# Surrogate-model predictions for possibly hypothetical materials (not calculations)

| formula | functional | density ρ [g/cm³] |
|---|---|---|
| a-Si–La–O–N (28.4 at.% Si, 9.5 at.% La, 44.8 at.% O and 17.4 at.% N) | an ML model of a learned potential | 3.7 |
| a-Si–Sr–O–N (33.8 at.% Si, 1.4 at.% Sr, 56.4 at.% O and 8.4 at.% N) | an ML model of a learned potential | 2.4 |